Machine-learning estimates, not calculations

crystal  method  remark  result
trigonal Ni2In3(01-11) covered by hexagonal Ho(10-11)  ML-predicted r²SCAN+rVV10  -  separation work 2.7 J m-2
NaCl-type LiI(110) covered by ζ-Fe2N-type W2C(101)  ML-predicted r²SCAN+rVV10  this method failed a lab check: work of separation  separation work 1 J m-2
cubic NiAl(110) covered by tetragonal V3B2(201)  ML-predicted r²SCAN+rVV10  -  separation work 4.5 J m-2
orthorhombic RuSb2(010) covered by tetragonal BaAu2O4(101)  ML-predicted r²SCAN+rVV10  -  separation work 1.5 J m-2
NaCl-type KH(110) covered by α-SrTa2O6(100)  ML-predicted r²SCAN+rVV10  -  separation work 0.9 J m-2
tetragonal ZrSiS(001) covered by cubic Nb3Al2C(100)  ML-predicted r²SCAN+rVV10  -  separation work 1.8 J m-2
Fd-3m MgIn2S4(100) on I-42m Cu2ZnGeS4(001)  ML-predicted r²SCAN+rVV10  -  separation work 0.5 J m-2
rhombohedral CuRhO2(01-12) covered by cubic MgPd(110)  ML-predicted r²SCAN+rVV10  this method failed a lab check: work of separation  separation work 2.3 J m-2
cubic ScAs(100) covered by NaCl-type HgPo(100)  ML-predicted r²SCAN+rVV10  -  separation work 0.8 J m-2
B32 LiGa(111) covered by face-centered cubic Au(100)  ML-predicted r²SCAN+rVV10  -  separation work 2 J m-2
Fm-3m GeTe(110) on F-43m BN(110)  ML-predicted r²SCAN+rVV10  -  separation work 0.3 J m-2
cubic Fe(110) covered by trigonal IrGe4(10-11)  ML-predicted r²SCAN+rVV10  -  separation work 3.4 J m-2
γ-Ni(111) covered by cubic La(100)  ML-predicted r²SCAN+rVV10  -  separation work 3.7 J m-2
Im-3m V(110) on Pm-3m ZrRh3(111)  ML-predicted r²SCAN+rVV10  -  separation work 5.7 J m-2
cubic ScPd3(110) covered by hexagonal Ru(10-10)  ML-predicted r²SCAN+rVV10  -  separation work 3.9 J m-2
tetragonal BiOCl(001) covered by hexagonal MoS2(0001)  ML-predicted r²SCAN+rVV10  -  separation work 0.2 J m-2
Pm-3m SrHg(110) on P4/nmm SrTiN2(001)  ML-predicted r²SCAN+rVV10  this method failed a lab check: work of separation  separation work 0.7 J m-2
P21/m TaS3(10-1) on Im-3m Ta(110)  ML-predicted r²SCAN+rVV10  -  separation work 2.9 J m-2
Pm-3n Nb3Pt(110) on I-4 Ti3Ge(110)  ML-predicted r²SCAN+rVV10  -  separation work 3.9 J m-2
Cu3Au-type NbIr3(100) covered by hexagonal PdTe(10-10)  ML-predicted r²SCAN+rVV10  -  separation work 3 J m-2
Mo(110) in contact with B-terminated ScB2(0001)  ML-predicted r²SCAN+rVV10  this method has passed no lab check, and failed one on pairs that react  ideal work of separation (W_sep) 6.1 J m-2
rhombohedral Al2O3(01-12) covered by tetragonal TaO2(100)  ML-predicted r²SCAN+rVV10  this method failed a lab check: work of separation  separation work 1.1 J m-2
anti-ThCr2Si2-type Gd2BiO2(001) covered by orthorhombic CuSe2(001)  ML-predicted r²SCAN+rVV10  -  separation work 3.1 J m-2
hexagonal HfB2(10-11) covered by CsCl-type YAg(110)  ML-predicted r²SCAN+rVV10  -  separation work 2.8 J m-2
Na(110) in contact with ZnO(11−20)  ML-predicted r²SCAN+rVV10  this method failed a lab check: a work of adhesion's change between two substrates  ideal work of separation (W_sep) 0.9 J m-2
trigonal Hf2N2S(01-11) covered by trigonal MgCl2(0001)  ML-predicted r²SCAN+rVV10  -  separation work 0.2 J m-2
cubic SrF2(111) covered by tetragonal Ba2Nb5O9(001)  ML-predicted r²SCAN+rVV10  this method failed a lab check: work of separation  separation work 0.7 J m-2
tetragonal WO3(001) covered by M'-type GdTaO4(001)  ML-predicted r²SCAN+rVV10  -  separation work 0.8 J m-2
cubic CoSi2(110) covered by cubic Co2MnSi(111)  ML-predicted r²SCAN+rVV10  -  separation work 4.5 J m-2
rhombohedral Bi4Te3(10-14) covered by trigonal BeF2(10-10)  ML-predicted r²SCAN+rVV10  -  separation work 0.6 J m-2
hexagonal MoS2(0001) covered by cubic BaMoO3(110)  ML-predicted r²SCAN+rVV10  this method failed a lab check: work of separation  separation work 0.5 J m-2
fcc Cu(111) covered by B35 CoSn(20-21)  ML-predicted r²SCAN+rVV10  -  separation work 2.6 J m-2